compound  method  ideal work of separation (unrelaxed) [J m⁻²]
1L-SnSe2 contacted by Cr (110)  ML-r²SCAN+rVV10  6.41
1L-α-In2Se3 (octahedral In down) contacted by Os (0001)  ML-r²SCAN+rVV10  2.54
1L-ZrSe2 contacted by ZrSiTe  ML-r²SCAN+rVV10  0.27
1L-MoSi2N4 contacted by As (0001)  ML-r²SCAN+rVV10  0.26
1L-GaTe contacted by ZrN (100)  ML-r²SCAN+rVV10  1.00
1L-PbI2 contacted by 1T-TaSe2  ML-r²SCAN+rVV10  0.21
1L-ZrSe2 contacted by Cu (100)  ML-r²SCAN+rVV10  1.08
1L-ZrS2 contacted by Ag (100)  ML-r²SCAN+rVV10  0.88
monolayer ZrS3 on Pb(111)  ML-r²SCAN+rVV10  0.42
1L-MoSi2N4 contacted by TaS2  ML-r²SCAN+rVV10  0.32
1L-ZrS3 contacted by V (110)  ML-r²SCAN+rVV10  6.04
1L-SnS contacted by Tl (0001)  ML-r²SCAN+rVV10  0.49
1L-SnO contacted by CoSi2 (111)  ML-r²SCAN+rVV10  1.21
1L-ZrNCl contacted by Ni (111)  ML-r²SCAN+rVV10  0.39
1L-PtTe2 contacted by Td-WTe2  ML-r²SCAN+rVV10  0.27
1L-α-In2Se3 (tetrahedral In down) contacted by PdTe2  ML-r²SCAN+rVV10  0.28